Estimated by a model fitted to DFT

Task: estimate the estimated HSE06 result for the N–Cr complex (N_Si–Cr_C) in 4H-silicon carbide.
Answer: complex binding energy (Cr_C• + N_Si• → (Cr_C-N_Si)••, isolated defects minus complex) 1.44 eV

Task: estimate the estimated HSE06 result for the W–P complex (W_Hf–P_Hf) in monoclinic hafnium oxide (remark: shallow levels aren't counted).
Answer: trap level Et − Ev (-1/-2) 4.93 eV